Zn in Ag at 900 K was studied in ML-r2SCAN, where its intergranular segregation free energy equals -0.15 eV. Within ML-r2SCAN+U, Cu2MnCrO4 in P-3m1 is found to have an effective hole mass of 3.8 m0. Within ML-r2SCAN, Ra2ZrS4 in #139 is found to have an effective hole mass of 1.17 m0. Within ML-r2SCAN+rVV10, glassy S60Ga18Ge14P8 (remark: a learned potential made the glass) is found to have an E-modulus of 25.5 GPa. The (101) surface of C13H17ClN4O in P-1 was studied in ML-r2SCAN+rVV10, where its surface energy γ equals 0.13 J/m². Within ML-r2SCAN+U+rVV10, KSnIrCl6 in #149 is found to have a predicted bandgap energy of 2.53 eV. The (0001) surface of Be2SeS in R3m was studied in ML-r2SCAN, where its ionization potential (IP) equals 6.36 eV. Within ML-r2SCAN, Mg8Au4Te in #227 (remark: without LO-TO splitting) is found to have an ω_max(Γ) of 276 cm-1. Ti2Mn3Al6CuO18 in Pc was studied in ML-r2SCAN, where its bulk modulus B equals 206 GPa. Within ML-r2SCAN+U, NiV2O4 in #8 is found to have an effective hole mass of 5.7 m0. GaAs0.625P0.375/GaAs0.875P0.125, coherently strained to (110)-oriented InP was studied in ML-HSE06 with spin–orbit coupling (remark: this method failed a lab check), where its barrier height for holes going from GaAs0.625P0.375 to GaAs0.875P0.125 equals -0.05 eV. Barium-site yttrium in BaMg2P2 in #164 was studied in ML-HSE06 (remark: further charges may be stable), where its (0/+1) level relative to the valence band maximum equals 1.76 eV. TiTc(111) on a GeS2(001) substrate was studied in ML-r2SCAN+rVV10 (remark: this method failed a lab check), where its work of separation equals 3.31 J/m². Within ML-r2SCAN, CsAsO3 in #176 is found to have a predicted bandgap energy of 4.28 eV. Within ML-r2SCAN+rVV10, a dilute solid solution of tin in Sb in #166 is found to have an impurity solution energy relative to its pure element of 0.05 eV. Na6CdBr8 in #225 was studied in ML-r2SCAN, where its bulk modulus B equals 19.2 GPa. Within ML-r2SCAN, ThZn3 in #194 is found to have a room-temperature resistivity of 46 μΩ cm. Within ML-r2SCAN, a (110)-oriented ZnIn2SiAs4 surface in #82 (from the bulk band edges) is found to have an ionization potential (IP) of 5.15 eV. LaCu3AlRe3O12 in #12 was studied in ML-HSE06, where its predicted bandgap energy equals 1.10 eV. Within ML-r2SCAN+rVV10, a (001)-oriented MgGeS3 surface in #11 is found to have an ionization potential (IP) of 6.65 eV. Cs3FeF7 in Cm was studied in ML-r2SCAN+U, where its predicted bandgap energy equals 0.53 eV. Within ML-r2SCAN with HSE06 band edges, a vacant potassium site in K2TaNbO6 in #160 (remark: further charges may be stable) is found to have a (0/+1) level relative to the valence band maximum of 0.62 eV. ScCoNi6 in #123 was studied in ML-r2SCAN, where its predicted bandgap energy equals 0.00 eV. Ba3Sn2P4 in #5 was studied in ML-r2SCAN+rVV10, where its effective hole mass equals 1.05 m0.